The numbers that follow are not calculations or measurements: all are machine-learned estimates of what the specified method would give. Some random noise has been added.

The predicted pair binding energy for the Sc-on-Ti substitution next to the F-on-O substitution in SrTiO3 (remark: all defects neutral), using surrogate HSE06, is 3.6 eV.
Property: neutral-pair binding energy (positive when the pair is more stable than its separate neutral parts); system: one Ti atom adsorbed on the sheet in the first coordination shell of a vacant Mo site in monolayer MoTe2; surrogate HSE06 value: about 4.2 eV.
The short answer is that the surrogate HSE06 binding energy for monolayer MoSe2 with Al at a site normally held by Mo sitting right next to one Mo atom adsorbed on the sheet (remark: all defects neutral) is 2.88 eV.
The short answer is that the surrogate HSE06 neutral-pair binding energy for C at a site normally held by Te and an extra B atom between lattice sites on neighbouring sites in CdTe is 4.47 eV.
Estimated defect-defect binding energy for rutile GeO2 with a vacancy left by a missing O atom sitting right next to a single Si atom replacing O (remark: all defects neutral) (surrogate HSE06): 0.7 eV.
